# A fitted model's guesses

When crystalline V<sub>3</sub>IrC<sub>4</sub> deposited on ZrO<sub>2</sub> is calculated with ML-r2SCAN (remark: a learned potential made the glass), the work of separation W<sub>sep</sub> without relaxation is 1.4 J/m2.